Output of a DFT surrogate (not first-principles results).

* SrCa3Y2Ag2Te8 in P2/m: ML-r2SCAN formation energy -1.52 eV per atom
* SrSnO3 (strontium stannate) in Pnma, antimony on the tin site: ML-r2SCAN with HSE06 band edges (remark: further charges may be stable) (+1/0) donor level above the valence band 3.55 eV
* Ba3P2O8 (0001) covered by cubic ZrO2 (110): ML-r2SCAN+rVV10 with HSE06 band edges valence-band edge of ZrO2 above that of Ba3P2O8 0.86 eV
* RbZnO2 in C2/m: ML-r2SCAN modulus of elasticity in shear 15.3 GPa
* RbK3Na2As2 in P3m1, (10-11) surface: ML-r2SCAN+rVV10 E_vac − E_VBM 2.02 eV
* CaGdTiTaO7(010) in Imma: ML-r2SCAN E_vac − E_VBM 6.16 eV
* C6H7AuN4 in P-1, N on Au's site: ML-r2SCAN with HSE06 band edges (remark: further charges may be stable) (0/-1) acceptor level above the valence band 3.48 eV
* a-Zr18.1Nb13.1O68.8: ML-r2SCAN+rVV10 (remark: a learned potential made the glass) mass density ρm 5.12 g/cc
* N14H19BrO4 in P21: ML-r2SCAN+rVV10 valence-band hole effective mass 16.6 m_0
* monolayer SnSe2 on Sn(101): ML-r2SCAN+rVV10 rigid work of separation 0.87 J m-2
* LaBi5O9 in Cm, neutral oxygen vacancy, at the O-rich extreme: ML-HSE06 defect formation energy 2.74 eV
* GdScO3 in P63cm, at 300 K: ML-r2SCAN monoisotopic lattice thermal conductivity 9.8 W/(m K)
* Sr4RhTaO8 in Cmmm, F on O's site: ML-DD-RSH-CAM (remark: further charges may be stable) (+1/0) donor level above the valence band 3.18 eV
* Sb3GaS6(131) in Cmc21, from the bulk band edges: ML-HSE06 E_vac − E_VBM 6.11 eV
* LaSc3Ag2TeS in I-42m: ML-r2SCAN intrinsic resistivity at 300 K 88 uOhm cm
* Ti3NbN2 in P21/m: ML-r2SCAN bulk modulus B0 214 GPa
* POF3 (phosphoryl fluoride) in Pnma, (001) surface plane: ML-r2SCAN+rVV10 E_surf 0.10 J m-2
* LiMgTlCu3S in I213: ML-HSE06 estimated band gap Eg 0.00 eV
* Al (aluminum), phosphorus dissolved at low concentration: ML-r2SCAN dissolution energy from the elemental solute 0.69 eV
* Ni2MnO4 in Pnma, (101) surface, from the bulk band edges: ML-HSE06 E_vac − E_VBM 6.27 eV
* ScReP in P-62m, neutral scandium vacancy, at the Sc-rich extreme: ML-r2SCAN defect formation energy 4.26 eV
* NbBa/SiO2: ML-r2SCAN (remark: a learned potential made the glass) unrelaxed work of adhesion 2.48 J m-2
* CoInTeO6 in P312: ML-r2SCAN+U and HSE06 ε(0) 10.4
* KScFeBSe7 in P1: ML-HSE06 ε∞ 6.72